{"compound": "Al2O3 with a Nb3Ir overlayer", "method": "ML-r2SCAN", "remark": "a learned potential made the glass", "unrelaxed W_sep [J m-2]": 2.70}
{"compound": "Ga2Ru", "space_group": "Fddd", "system": "Hf_Ga center, in the growth limit that most favours this defect", "method": "ML-r²SCAN with HSE06 band edges", "remark": "further charges may be stable", "defect formation energy E^f for a mid-gap Fermi level [eV]": 1.93}
{"compound": "cubic PbSe(100)/cubic GaP(110) stack", "method": "ML-r²SCAN+rVV10 with HSE06 band edges", "valence-band offset (PbSe minus GaP) [eV]": 0.50}
{"compound": "Au2PtSc", "space_group": "Pmmn", "system": "(010) slab", "method": "ML-r2SCAN", "surface energy [J m-2]": 1.31}
{"compound": "Y3ScBi6Te9Se6", "space_group": "I41/amd", "system": "(001) surface", "method": "ML-r2SCAN", "ionization potential [eV]": 5.30}
{"compound": "Yb3Si5 on AlP(001)", "method": "ML-r2SCAN", "interface energy per unit area [J m-2]": 0.34}
{"compound": "amorphous Zn58Ga39Ge3 oxide", "method": "ML-r²SCAN+rVV10", "remark": "a learned potential made the glass", "formation energy E_f [eV per atom]": -1.76}
{"compound": "LiGeBO3", "space_group": "Cc", "system": "(110) surface", "method": "ML-r2SCAN", "ionization potential [eV]": 5.64}
{"compound": "Ba2NiMoO6", "space_group": "I4/m", "system": "Mo and Ni on each other's sites, charge: 0", "method": "ML-r²SCAN+U", "antisite pair formation energy (nearby sites) [eV]": 2.85}
{"compound": "RhGa/ZnSe(001) metal-semiconductor junction", "method": "ML-r2SCAN", "interface energy per unit area [J m-2]": 1.17}
{"compound": "TaB", "space_group": "R-3m", "method": "ML-PBEsol", "electron-phonon resistivity at 300 K [μΩ-cm]": 8.8}
{"compound": "cubic TaC(100) on trigonal CaSb2O6(10-12)", "method": "ML-r²SCAN+rVV10 with HSE06 band edges", "remark": "this method failed a lab check", "E_c − E_F at the interface [eV]": 0.57}